Estimated by a model fitted to DFT

ML-estimated r2SCAN+rVV10 gives nickel carbide (11-23) grown on HfSiS (001) a W_sep of 1.7 J/m².